A fitted model's guesses (not first-principles results):

[ML-r2SCAN+rVV10] Tb4SbTe2Se (#10): reflectance (650 nm) = 25 %
[ML-r2SCAN+U] Ge2(SO4)3 (P-1): vibrational free energy (200 K) = 85 meV/atom
[ML-r2SCAN+rVV10] AuAg8Te6 (#148): density = 8.3 g/cm³
[ML-r²SCAN] CsK2Mg3I9 (R-3m): electron mass (in the ab plane) = 0.4 m_e
[ML-r2SCAN + SOC] Fe3Li3Te2O12 (#230): r2SCAN gap with the coupling = 2.5 eV
[ML-r²SCAN] Ga2AuV (#123): resistivity times mean free path = 20 ×10⁻¹⁶ Ω m²
[ML-r²SCAN] Ag23O12 (#16): Young's modulus = 35 GPa
[ML-r²SCAN] Au2CuZr6 (#69): reflectance (450 nm) = 57 %